Estimates, from a fitted model

Columns: ML-estimated linear expansion coefficient [10⁻⁶/K]; ML-estimated bulk modulus B [gigapascals]; ML-estimated Debye θ [K]; ML-estimated melting point [kelvin]
Re<sub>3</sub>P<sub>7</sub>: 6.0 212 557 1900
Rh<sub>2</sub>Se<sub>0.6</sub>S<sub>0.4</sub>O<sub>6</sub>: 9.4 114 369 1200
Mn<sub>0.9903</sub>W<sub>0.0097</sub> (space group #229): 17.7 147 427 1500
SrCo<sub>2</sub>P<sub>1.8</sub>As<sub>0.2</sub>O<sub>8</sub>: 10.5 66 404 1500
NbCo (space group #225): 9.2 214 366 1700
CeSnO<sub>4</sub>: 7.3 186 448 2000
HfSnF<sub>7</sub>: 13.4 37.9 257 850
Sn<sub>0.87</sub>Bi<sub>0.13</sub>Te: 19.0 38.3 182 910
NaSn<sub>2</sub>P<sub>4</sub>: 15.0 34.4 257 810
Cs5Fe2I11: 33.1 10.6 101 760
Ba<sub>0.25</sub>Sr<sub>0.75</sub>CoO<sub>2.5</sub>: 11.8 110 368 1700
Y(BO<sub>2</sub>)<sub>3</sub>: 7.9 155 702 1500
STi<sub>2</sub>Yb: 11.7 96 310 1900
Yb<sub>1.95</sub>Ho<sub>0.05</sub>O<sub>3</sub>: 8.4 149 387 2600
Zn<sub>2.99</sub>Y<sub>0.01</sub>Sb<sub>2</sub>: 17.8 51 206 900
Y<sub>2.9</sub>Sr<sub>0.1</sub>AlO<sub>6</sub>: 9.1 155 531 2400
Au<sub>0.91</sub>Ag<sub>0.09</sub>S<sub>2</sub> (space group #12): 15.5 36.9 195 860
CaTaSF<sub>13</sub>: 24.4 15.2 215 390
ErFe2Sn2: 12.5 83 273 1500
Ca<sub>2</sub>EuNbO<sub>6</sub>: 9.1 138 467 2300
Sm<sub>2</sub>Cd<sub>17</sub>: 22.9 58 214 940
ScNi2As: 14.5 138 343 1600
TiN<sub>0.97</sub>O<sub>0.207</sub>As<sub>0.023</sub>: 9.4 255 727 2400
LiTlS2: 12.0 36.7 217 910